NbMgO3F [C2/m] was studied in ML-DFT-HSE06, where its predicted energy gap equals 5.87 eV.